Neural-network predictions for real and hypothetical materials (not calculations):

ML-DFT-r2SCAN run on SnGe2C2 [Cmc21, no. 36], (1 0 0) face finished: valence band maximum below the vacuum level = 4.85 eV